At the ML-HSE06 hybrid DFT level, CsTlCl in C2/m shows an estimated band gap E_g of 0.33 eV.
According to ML-r²SCAN with HSE06's shift, non-crystalline Sb57Te17Se5S21 (remark: a learned potential made the glass; this method failed a lab check) has an estimated Tauc bandgap E_g of 0.54 eV.
At the ML-HSE06+D3 level, Cs2AlAsSe in Pbam shows a formation energy from the elements of -1.00 eV per atom.
According to ML-r2SCAN meta-GGA, Nb on O-terminated diamond(110) has an interface energy per unit area of -3.77 J m⁻².